{"compound": "YRh2Ir intermetallic", "space_group": "#166", "method": "ML-r2SCAN meta-GGA", "real relative permittivity (n² − k²) at 633 nm": -11.6}
{"compound": "VMg3Ru4", "space_group": "Pmmm", "method": "ML-r2SCAN meta-GGA", "real relative permittivity (n² − k²) at 633 nm": -1.4}
{"compound": "In2BaAg3 intermetallic", "space_group": "#71", "method": "ML-r2SCAN meta-GGA", "real relative permittivity (n² − k²) at 633 nm": -10.0}
{"compound": "GaMg2In", "space_group": "P4/mmm", "method": "ML-r2SCAN meta-GGA", "real relative permittivity (n² − k²) at 633 nm": -20.0}
{"compound": "Hf3SbTe8", "space_group": "R-3m", "method": "ML-r²SCAN+rVV10", "real relative permittivity (n² − k²) at 633 nm": 5.3}
{"compound": "CoRuAlSn", "space_group": "Pmmm", "method": "ML-r2SCAN meta-GGA", "real relative permittivity (n² − k²) at 633 nm": 2.2}
{"compound": "Co2 Ir21 Nb7 Ta8 W7 Zr2", "space_group": "#10", "method": "ML-r2SCAN meta-GGA", "real relative permittivity (n² − k²) at 633 nm": 8.3}
{"compound": "LuH2", "space_group": "I4/mmm", "method": "ML-r2SCAN meta-GGA", "real relative permittivity (n² − k²) at 633 nm": 2.6}